Estimates, from a fitted model

# ML-estimated polycrystalline bulk modulus [gigapascals]; ML-estimated highest zone-centre phonon frequency [cm-1]; ML-estimated Debye temperature [K]
intermetallic FeCoPd: 175 260 353
Fe4V2O9: 149 740 481
Nd2HfZnO6 (neodymium hafnium zinc oxide): 158 690 403
Li3Nb3Fe2O12 (lithium niobium iron oxide): 134 830 542
Co3Mo3P (cobalt molybdenum phosphide): 290 430 464
PrNi7O12: 194 640 532
SiMo2: 245 460 540
CsK9V3PbF22: 35.0 570 286
TaMn2Te3 (tantalum manganese telluride): 33.2 220 163
Bi(BrO3)3: 33.4 860 227
SnPd3Se4 (tin palladium selenide): 84 230 209
YbCd4Sc3O10 (ytterbium cadmium scandium oxide): 146 680 414
DyCoSe2ClO6: 51 840 293
Eu3Mo2As4Se12S: 37.2 350 191
TeS2: 16.3 380 177
CeAu2P2: 101 320 220